C6H4N2O7 (P21, no. 4); ML-r2SCAN+rVV10; conduction-band effective mass: 8 m₀
ordered Li3As0.6P0.4 (P213, no. 198); ML-r2SCAN; conduction-band effective mass: 0.7 m₀
Na4AlBH2F8 (P4/mmm, no. 123); ML-r2SCAN; conduction-band effective mass: 0.7 m₀
LiTl2IO6 (R3, no. 146); ML-r2SCAN; conduction-band effective mass: 0.8 m₀
Ag3NbO4 (Pmn21); ML-r2SCAN; conduction-band effective mass: 0.6 m₀
Zn2Ge3O8 (P4332); ML-r2SCAN; conduction-band effective mass: 0.3 m₀
RbTaOF2Cl2 (C2, no. 5); ML-r2SCAN+rVV10; conduction-band effective mass: 4 m₀
Ba(PO3)2·4H2O (P-1, no. 2); ML-r2SCAN+U+rVV10; conduction-band effective mass: 0.5 m₀
CsTiMoO4(AsO4) (P3, no. 143); ML-r2SCAN; conduction-band effective mass: 5 m₀
Si3Te5Se (P21/c, no. 14); ML-r2SCAN; conduction-band effective mass: 0.8 m₀
Y3RuO6 (R-3, no. 148); ML-r2SCAN; conduction-band effective mass: 15 m₀
InYBr4 (C2/c); ML-r2SCAN+U; conduction-band effective mass: 1.4 m₀